formula  symmetry  system  theory  remark  result
Sr2MgBiAsRhO9  Cm  -  ML-r2SCAN meta-GGA  -  average LTC at 300 K excluding isotope scattering, from r2SCAN Boltzmann transport calculations 2.87 W m-1 K-1
Y4N2Te2S  C2/m  -  ML-r2SCAN meta-GGA  -  static dielectric constant 17.2
C6H2ClK2N9  P1  -  ML-r2SCAN+rVV10  -  effective mass (holes) 14.3 m_e
glassy Sn0.07Te0.73S0.2  -  -  ML-r2SCAN with HSE06's shift  a learned potential made the glass; this method failed a lab check  estimated optical gap E_opt from Tauc extrapolation 0.47 eV
glassy SiTiOxNy (Si:Ti = 85:15, O:N = 63:37)  -  -  an ML model of a learned potential  -  dens. 2.74 g/cm³
W(110)/B-ended MoB2(0001) (rhombohedral MoB2 type)  -  -  ML-r2SCAN+rVV10  this method failed a lab check  work of separation W_sep 5.40 J/m²
Cd2MgO3  P-3m1  nitrogen at the oxygen position  ML-HSE06 hybrid DFT  further charges may be stable  acceptor ionization energy (−1/0) 1.47 eV
laurionite-type SrOHI  -  missing hydrogen atom  ML-DD-RSH-CAM  further charges may be stable  acceptor ionization energy (−1/0) 2.38 eV